Machine-learning estimates, not calculations

compound  functional  remark  work of separation [J m-2]
Fm-3m NiSi2(110) on P213 RuSi(110)  ML-estimated r2SCAN+rVV10  this method failed a lab check: work of separation  3.3